trigonal SrCu<sub>2</sub>S<sub>2</sub> (P-3m1, #164), neutral Cu vacancy, Cu-rich limit | ML-r2SCAN | formation energy: -0.10 eV
orthorhombic Si<sub>2</sub>TiSb (Pmmn, #59), neutral Sb vacancy, Sb-rich limit | ML-r2SCAN | formation energy: 1.44 eV
BaAl2Se6 (Cmce), neutral Se vacancy, Se-rich | ML-r2SCAN | formation energy: 1.00 eV
tetragonal TaCO<sub>4</sub> (P4<sub>2</sub>/mnm, #136), neutral O vacancy, O-rich limit | ML-HSE06 | formation energy: 4.61 eV
Ba4CoTa2TiO12 (R-3m), neutral O vacancy, O-rich | ML-r2SCAN | formation energy: 6.06 eV
Ti3Cu2 (I4/mmm), neutral Ti vacancy, Ti-rich | ML-r2SCAN | formation energy: 2.08 eV
triclinic KCoMn<sub>2</sub>O<sub>6</sub> (P-1, #2), neutral O vacancy, O-rich limit | ML-r2SCAN+U | formation energy: 2.84 eV
tetragonal Y<sub>2</sub>Pb<sub>2</sub>S<sub>2</sub>Br<sub>7</sub>Cl (I-4, #82), neutral Cl vacancy, Cl-rich limit | ML-r2SCAN+rVV10 | formation energy: 3.69 eV
cubic V<sub>3</sub>Ga<sub>2</sub>N (P4<sub>1</sub>32, #213), neutral N vacancy, N-rich limit | ML-r2SCAN | formation energy: 2.89 eV
monoclinic SnSeS (P2<sub>1</sub>/c, #14), neutral S vacancy, S-rich limit | ML-r2SCAN+rVV10 | formation energy: 1.30 eV
tetragonal Ge<sub>3</sub>Si (P-4m2, #115), neutral Si vacancy, Si-rich limit | ML-r2SCAN | formation energy: 3.18 eV
orthorhombic Ba<sub>3</sub>V<sub>5</sub> (Cmcm, #63), neutral vanadium vacancy, V-rich limit | ML-r2SCAN | formation energy: 0.98 eV
monoclinic Na<sub>2</sub>HgS<sub>2</sub> (C2/m, #12), neutral S vacancy, S-rich limit | ML-r2SCAN+rVV10 | formation energy: 1.77 eV
orthorhombic MgMnSn (Pnma, #62), neutral Sn vacancy, Sn-rich limit | ML-r2SCAN | formation energy: 1.76 eV
triclinic Zr<sub>8</sub>Sn<sub>15</sub>TcO<sub>47</sub>F (P1, #1), neutral Tc vacancy, Tc-rich limit | ML-r2SCAN | formation energy: 4.81 eV
tetragonal LaPt<sub>2</sub>Ge<sub>2</sub> (P4/nmm, #129), neutral Ge vacancy, Ge-rich limit | ML-r2SCAN | formation energy: 1.41 eV
monoclinic TlSbP<sub>2</sub>S<sub>6</sub> (P2<sub>1</sub>, #4), neutral S vacancy, S-rich limit | ML-r2SCAN+rVV10 | formation energy: 1.02 eV
tetragonal Co<sub>3</sub>PdPt<sub>12</sub> (P4/mmm, #123), neutral Pt vacancy, Pt-rich limit | ML-r2SCAN | formation energy: 1.10 eV
orthorhombic Sr<sub>6</sub>GeAsO<sub>2</sub> (Pmn2<sub>1</sub>, #31), neutral O vacancy, O-rich limit | ML-r2SCAN | formation energy: 6.53 eV
BaLa2Te4 (Pnma), neutral Te vacancy, Te-rich | ML-r2SCAN+rVV10 | formation energy: 3.78 eV
chalcopyrite AgGaTe<sub>2</sub>, neutral Ag vacancy, Ag-rich limit | ML-r2SCAN+rVV10 | formation energy: 0.31 eV
tetragonal Al<sub>3</sub>P (I-4, #82), neutral P vacancy, P-rich limit | ML-r2SCAN | formation energy: 2.88 eV
Ba2Ir2O7 (Fd-3m), neutral O vacancy, O-rich | ML-PBEsol | formation energy: 0.86 eV
trigonal Pb<sub>2</sub>GeTeSe<sub>2</sub> (P3m1, #156), neutral Pb vacancy, Pb-rich limit | ML-r2SCAN+rVV10 | formation energy: 1.13 eV
trigonal La<sub>18</sub>ScInSb<sub>6</sub>Rh<sub>3</sub> (P3m1, #156), neutral Rh vacancy, Rh-rich limit | ML-r2SCAN | formation energy: 2.31 eV
SnSiS4 (I-4), neutral S vacancy, S-rich | ML-r2SCAN | formation energy: 1.48 eV
orthorhombic Sr<sub>3</sub>LaV<sub>3</sub>NbO<sub>12</sub> (Amm2, #38), neutral O vacancy, O-rich limit | ML-r2SCAN | formation energy: 5.45 eV
La2Au12Ga7 (P-3), neutral Ga vacancy, Ga-rich | ML-r2SCAN | formation energy: 0.69 eV
Zn3InGaN4 (P-43m), neutral N vacancy, N-rich | ML-r2SCAN | formation energy: 0.57 eV
Pt3Te2 (Cmcm), neutral Te vacancy, Te-rich | ML-r2SCAN | formation energy: 1.73 eV
trigonal RhNi<sub>4</sub> (P3<sub>1</sub>21, #152), neutral Rh vacancy, Rh-rich limit | ML-r2SCAN | formation energy: 1.50 eV
tetragonal Nd<sub>3</sub>Bi<sub>2</sub>B<sub>2</sub>N<sub>3</sub> (I4/mmm, #139), neutral Nd vacancy, Nd-rich limit | ML-r2SCAN | formation energy: 5.09 eV